{"formula": "amorphous nickel-tungsten-silicon (64 at.% Ni, 16 at.% W and 20 at.% Si)", "xc": "ML-r²SCAN", "remark": "a learned potential made the glass", "mass density [g/cm3]": 10.40}
{"formula": "amorphous Ca87S13 oxide", "xc": "ML-r2SCAN+rVV10", "remark": "a learned potential made the glass", "mass density [g/cm3]": 3.09}
{"formula": "amorphous Al80Si20 oxynitride with 42% N", "xc": "ML-r2SCAN+rVV10", "remark": "a learned potential made the glass", "mass density [g/cm3]": 3.07}
{"formula": "melt-quenched amorphous indium-tellurium-selenium (26 at.% In, 46 at.% Te and 28 at.% Se)", "xc": "ML-r2SCAN+rVV10", "remark": "a learned potential made the glass", "mass density [g/cm3]": 5.62}
{"formula": "melt-quenched amorphous Si15.3Al11.6P7.2O65.9", "xc": "ML-r2SCAN+rVV10", "remark": "a learned potential made the glass", "mass density [g/cm3]": 2.39}
{"formula": "melt-quenched amorphous B24.2Mg12.9Si4.6O58.3", "xc": "ML-r2SCAN+rVV10", "remark": "a learned potential made the glass", "mass density [g/cm3]": 2.35}
{"formula": "amorphous cobalt-molybdenum-boron (56 at.% Co, 4 at.% Mo and 40 at.% B)", "xc": "ML-r²SCAN", "remark": "a learned potential made the glass", "mass density [g/cm3]": 7.85}
{"formula": "melt-quenched amorphous Bi18.3Si14.3Ta3.2O64.2", "xc": "ML-r2SCAN+rVV10", "remark": "a learned potential made the glass", "mass density [g/cm3]": 6.43}
{"formula": "melt-quenched amorphous zirconium-nitrogen (73 at.% Zr and 27 at.% N)", "xc": "ML-r²SCAN", "remark": "a learned potential made the glass", "mass density [g/cm3]": 6.44}
{"formula": "melt-quenched amorphous Zr23Hf8.1La2.7O66.2", "xc": "ML-r2SCAN+rVV10", "remark": "a learned potential made the glass", "mass density [g/cm3]": 6.52}
{"formula": "melt-quenched amorphous Si25.8Al5B4.2Na3.5O49.8N11.7", "xc": "ML-r2SCAN+rVV10", "remark": "a learned potential made the glass", "mass density [g/cm3]": 2.42}
{"formula": "amorphous Fe39B34Co11Ta16", "xc": "ML-r²SCAN", "remark": "a learned potential made the glass", "mass density [g/cm3]": 9.75}
{"formula": "amorphous Co74Zr12Nb8W6 oxide", "xc": "ML-r2SCAN+rVV10", "remark": "a learned potential made the glass", "mass density [g/cm3]": 5.62}
{"formula": "melt-quenched amorphous Zn18.2Zr9.7Hf6.6Ta4.3O61.3", "xc": "ML-r2SCAN+rVV10", "remark": "a learned potential made the glass", "mass density [g/cm3]": 6.78}
{"formula": "amorphous Hf50Al25Zr25 oxide", "xc": "ML-r2SCAN+rVV10", "remark": "a learned potential made the glass", "mass density [g/cm3]": 7.21}
{"formula": "amorphous Fe53Hf35Al12 oxide", "xc": "ML-r2SCAN+rVV10", "remark": "a learned potential made the glass", "mass density [g/cm3]": 6.88}